{"compound": "aluminum iridium sulfide Al3IrS6", "space_group": "Cc, No. 9", "method": "ML-r²SCAN+rVV10", "average electron effective mass [m_0]": 1.0}
{"compound": "AlP(111)B/SnSe(010) (Cmcm) junction", "method": "ML-r²SCAN+rVV10 with HSE06 band edges", "barrier height for holes going from the film to the substrate [eV]": -0.8}
{"compound": "aluminum chromium germanide Al2CrGe6", "space_group": "Immm, No. 71", "method": "ML-r2SCAN", "predicted energy band gap [eV]": 0.0}
{"compound": "Y3Ba/a-HfO2 gate stack", "method": "ML-r2SCAN", "remark": "a learned potential made the glass", "work per unit area to separate the interface without relaxation [J/m2]": 3.1}
{"compound": "strontium platinum iron germanide Sr2Pt4Fe3Ge", "space_group": "P-4m2, No. 115", "method": "ML-r2SCAN", "E_form [eV/atom]": -0.5}
{"compound": "potassium copper niobium selenide KCu2NbSe4", "space_group": "Ama2, No. 40", "system": "Mg_Cu", "method": "ML-DD-RSH-CAM", "remark": "further charges may be stable", "(0/+) level relative to the valence band maximum [eV]": 1.9}
{"compound": "GeSi11C12", "space_group": "P3m1, No. 156", "method": "ML-HSE06+D3", "predicted energy band gap [eV]": 2.8}
{"compound": "tantalum nitride Ta3N", "space_group": "Pnma, No. 62", "system": "(010) slab", "method": "ML-LDA", "electron work function [eV]": 4.2}
{"compound": "Cd0.75Mg0.25S0.6875Te0.3125/Zn0.9375Cd0.0625Te on GaSb(001)", "method": "ML-HSE06 + spin-orbit coupling", "remark": "this method failed a lab check", "barrier height for holes going from the first layer to the second layer [eV]": -0.7}
{"compound": "a-Ti23.9Y7.6Ge3.1O65.4", "method": "ML-r²SCAN+rVV10", "remark": "a learned potential made the glass", "formation energy [eV/atom]": -3.3}
{"compound": "SrVH2O", "space_group": "I4/mcm", "method": "ML-r2SCAN", "ε_inf": 5.5}
{"compound": "film of Fe(110) on KCl(001) (rock salt structure)", "method": "ML-r²SCAN+rVV10 with HSE06 band edges", "E_c − E_F at the interface [eV]": 2.3}